About these data: all values are estimated by a machine-learned model of the named method and are neither calculated nor measured. Some random noise has been added.

If you need the segregation energy (minimum dopant energy over interface sites minus its energy within the semiconductor) for the Zr2Ag (relaxed from COD 1509570)/Si(001) interface with the Sb-on-Si substitution (remark: an idealized interface), ML-r2SCAN gives -1.2 eV.
The entry for Nb on Ge(111) with interstitial Cl at the interface (remark: an idealized interface) records the ML-r2SCAN segregation energy (dopant energy at the best interface site minus that inside the semiconductor) as about -3.2 eV.
For B at a site normally held by Ge at the boundary between Ge(001) and a film of Pt3Si (remark: an idealized interface), we find the ML-r2SCAN interface segregation energy (lowest-energy interface site minus semiconductor bulk site) to be -0.4 eV.
If you need the defect-pair binding energy (all species neutral, positive for attraction) for a pair of adjacent defects in SiGe (F-43m) comprising the Co-on-Ge substitution and one Pt atom in an interstitial position, ML-HSE06 gives 1.3 eV.
Density functional theory with ML-HSE06 puts the pair binding energy for Ga2O3 (C2/m) with N at an interstitial site sitting right next to an interstitial Na atom (remark: all defects neutral) at about 2.72 eV.
With the ML-r2SCAN functional, the segregation energy (final minus initial energy as the dopant leaves the semiconductor interior for the best interface site) for one Sb atom in place of a host Si atom at the junction of Y and Si(111) (remark: an idealized interface) works out to -1.8 eV.
